# Values estimated by a neural network (not first-principles results)

crystal & symmetry & case & method & remark & result \\
\hline
hexagonal MoS$_{2}$ (0001)/perovskite GdGaO$_{3}$ (001) interface, coincidence cell 3 & - & - & ML-r2SCAN+rVV10 & this method failed a lab check & work of separation 0.4 J/m² \\
Ca$_{3}$PdZn$_{3}$ & No. 12 & - & ML-r2SCAN & - & plasma frequency 3.6 eV \\
C$_{19}$H$_{20}$O & No. 36 & fluorine substituting for oxygen & ML-r2SCAN+rVV10 with HSE06 band edges & further charges may be stable & transition level above valence band (+1/0) 0.8 eV \\
tetragonal FePt (001) contact on tetragonal BaWO$_{4}$ (001) & - & - & ML-r2SCAN+rVV10 with HSE06 band edges & this method failed a lab check & electron barrier 1.5 eV \\
Ta$_{2}$C (01$\bar{1}$2) covered by Ni (111) & - & - & ML-r2SCAN+rVV10 & this method failed a lab check & work of separation 4.2 J/m² \\
Li$_{2}$Tl$_{5}$Ag$_{3}$Mg$_{2}$Hg$_{2}$S$_{14}$ & No. 21 & neutral thallium vacancy, Tl-rich regime & ML-r2SCAN & - & formation energy 2.7 eV \\
ordered Hf$_{0.5}$Ti$_{0.5}$Si & No. 123 & - & ML-HSE06 & - & predicted band gap 0.0 eV \\
Th2TiFe4As6Pd2 & Cmmm & - & ML-r2SCAN & - & resistivity at 300 K 92 μΩ cm \\